Machine-learning estimates, not calculations

tetragonal Ta2Ni(110) deposited on rhombohedral B13C2(0001) / surrogate r2SCAN+rVV10 / interfacial work of separation: 5.25 J/m^2
Pnma PdSi(111) on F-43m CdSe(110) / surrogate r2SCAN+rVV10 (remark: this method failed a lab check: work of separation) / interfacial work of separation: 1.03 J/m^2